Predictions of a model fitted to DFT:

RbGaAsH (space group P3m1) was studied in ML-r2SCAN shifted to the HSE06 gap, where its predicted blueshift of the absorption onset from the bandgap equals 0.036 eV. monoclinic Hg4Ca3Sr5As8 (space group Cm) was studied in ML-r2SCAN+rVV10 shifted to the HSE06 gap, where its predicted blueshift of the absorption onset from the bandgap equals 0.117 eV. monoclinic UAgSr2O6 (space group C2/m) was studied in ML-r2SCAN shifted to the HSE06 gap, where its predicted blueshift of the absorption onset from the bandgap equals 0.174 eV. Within ML-r2SCAN shifted to the HSE06 gap, tetragonal CeLiOS (space group P4/nmm) is found to have a predicted blueshift of the absorption onset from the bandgap of 0.079 eV. K5Na5Ir2O8 (space group C2/m) was studied in ML-r2SCAN shifted to the HSE06 gap, where its predicted blueshift of the absorption onset from the bandgap equals 0.027 eV. triclinic Sr2LiFrCl6 (space group P1) was studied in ML-r2SCAN+rVV10 shifted to the HSE06 gap, where its predicted blueshift of the absorption onset from the bandgap equals 0.144 eV. Within ML-r2SCAN+U shifted to the HSE06 gap, triclinic Ag2CoCsN6O12 (space group P-1) is found to have a predicted blueshift of the absorption onset from the bandgap of 0.079 eV. monoclinic Cr4Na2O13 (space group P2_1/c) was studied in ML-r2SCAN shifted to the HSE06 gap, where its predicted blueshift of the absorption onset from the bandgap equals 0.039 eV. Within ML-r2SCAN shifted to the HSE06 gap, tetragonal Hg4CaF10 (space group I4/m) is found to have a predicted blueshift of the absorption onset from the bandgap of 0.829 eV. Within ML-r2SCAN+U shifted to the HSE06 gap, triclinic Ni6Rb6Cs2FrF21 (space group P-1) is found to have a predicted blueshift of the absorption onset from the bandgap of 0.177 eV. Within ML-r2SCAN shifted to the HSE06 gap, rhombohedral Zr3Hf2Sr5Ge5O25 (space group R3) is found to have a predicted blueshift of the absorption onset from the bandgap of 0.215 eV. monoclinic YbO2H2Cl (space group P2_1/m) was studied in ML-r2SCAN+rVV10 shifted to the HSE06 gap, where its predicted blueshift of the absorption onset from the bandgap equals 0.047 eV.